Estimates, from a fitted model

For each compound: ML-estimated elastic stiffness c_33 [GPa]; ML-estimated melting point [K]
Na4CN1.7Cr0.3O | 73 964
Sr2Yb | 20.1 980
La0.2Lu0.8ZnFeO4 | 234 1772
MgPt3Se7 | 76 1188
RbCaCl3 (P63/mmc) | 48.8 1011
K3InO3 | 74 1178
Sb0.6Ni1.4 | 262 1370
YFe2Sc2C (I4/mmm) | 158 1571
In0.02Mg0.98 | 64 858
FeAg2O2 | 193 1241
CdCu2 | 138 1045
AsCCl | 30.1 384
K3LiW2O8 | 52 1069
SmRhNi4Ge2 | 228 1423
Al0.7Ti2C0.408N0.392Br0.3 | 269 2111
ZrGe3 | 219 1415